A fitted model's guesses for materials that may not exist.

[ML-HSE06] LaIn3(BO3)4 (R32): electronic dielectric constant = 3.25
[ML-r2SCAN+U and HSE06] BO15P3Sc2V3 (No. 146): electronic dielectric constant = 3.26
[ML-r2SCANh] Cu2FeMgS4 (No. 121): electronic dielectric constant = 8.6
[ML-r2SCAN] lithium zinc antimonide (LiZnSb) (No. 216): electronic dielectric constant = 12.6
[ML-HSE06, on the structure from r2SCAN+rVV10] Lu2O11RuTi3 (No. 15): HSE06 electronic dielectric constant = 5.34
[ML-HSE06] GaNbO6Sr2 (No. 225): electronic dielectric constant = 4.18
[ML-HSE06] BBaGdO16P4Si (No. 1): electronic dielectric constant = 2.64
[ML-r2SCAN] C11H8O3 (No. 15): electronic dielectric constant = 3.11
[ML-r2SCAN and HSE06] CaNiO4 (No. 2): electronic dielectric constant = 4.51
[ML-r2SCAN] Li2MnSiS4 (Pna21): electronic dielectric constant = 4.33
[ML-HSE06] F6SSn4 (No. 36): electronic dielectric constant = 4.08
[ML-PBE0] NaInZr2O6 (R-3): electronic dielectric constant = 3.43
[ML-PBEsol+U] nickel tantalate (NiTa2O6) (No. 60): electronic dielectric constant = 5.50
[ML-HSE06] Zn5Se4S (I-4): electronic dielectric constant = 5.88
[ML-r2SCAN] BaO9Si3Ti (No. 4): electronic dielectric constant = 3.12
[ML-r2SCAN] Gd2O4Sr (No. 12): r2SCAN electronic dielectric constant = 3.90
[ML-r2SCAN] NpO6SrV (No. 149): electronic dielectric constant = 5.20
[ML-HSE06] GaS6Sb3 (No. 14): electronic dielectric constant = 8.2
[ML-r2SCAN] Ba2GeO4 (P21/c): electronic dielectric constant = 3.44
[ML-r2SCANh] CdBeS2 (Pna21): electronic dielectric constant = 5.12
[ML-HSE06, on the structure from r2SCAN+U] strontium manganese diphosphate (SrMnP2O7) (No. 14): electronic dielectric constant = 2.67
[ML-HSE06] Sr3V2O8 (R-3m): electronic dielectric constant = 3.46
[ML-r2SCAN] AsO16P3Tl4 (No. 148): electronic dielectric constant = 4.08
[ML-HSE06] Ba9Mg2O12Zn (No. 167): electronic dielectric constant = 3.75
[ML-HSE06, on the structure from r2SCAN+U] CaCuO4Ti (No. 74): electronic dielectric constant = 4.43
[ML-r2SCAN] Mg3O8Ta2 (No. 15): r2SCAN electronic dielectric constant = 3.43
[ML-r2SCANh] AlCa2MoNbO13Y2 (No. 1): electronic dielectric constant = 4.16
[ML-r2SCAN] AlBaO4Y (No. 107): electronic dielectric constant = 3.99
[ML-r2SCAN] caesium disulfate (Cs2S2O7) (No. 15): electronic dielectric constant = 2.29
[ML-r2SCAN] Ga2N7P3 (No. 113): r2SCAN electronic dielectric constant = 4.68
[ML-B3LYP] In2O4Pb (No. 62): electronic dielectric constant = 5.32
[ML-HSE06] CaCeMgO8Sn2 (No. 2): electronic dielectric constant = 3.98